Approximate values: calculated results with some random noise added.

Checked the approximate r2SCAN free energy of segregation to grain boundaries for Zr dissolved in Co (hcp) at 400 K and got about -0.85 eV.
Approximate r²SCAN+rVV10 with HSE06 band edges puts the electron barrier for a film of TaSi2(10-10) [P6422] on Si3N4(10-10) [P31c] (remark: this method failed a lab check: a barrier's change between two metals on one substrate) at 3.50 eV.
For aluminum substituted for germanium or silicon at the interface of Si0.5Ge0.5 grown on Si(111) (1.95×10¹⁴ cm⁻²) (remark: the alloy is an ordered stand-in), we find the approximate r2SCAN energy relative to the main interface site (in place of Ge, in the interior of Si0.5Ge0.5) to be -0.08 eV.
The transition level above valence band (+1/0) obtained with approximate r2SCAN for the (O_N + V_N) complex in w-aluminum nitride is about 3.26 eV.
